| compound | space group | functional | Drude plasma energy (maximum over directions) [eV] |
|---|---|---|---|
| ordered LaIn0.25Al0.75 | R-3m | ML-r2SCAN | 2.96 |
| Ba3C2TaO9 | P-3m1 | ML-r2SCAN | 1.80 |
| Ta2Pt2C | P-3m1 | ML-r2SCAN | 6.01 |
| Te4PtIn | Cmmm | ML-r2SCAN | 5.09 |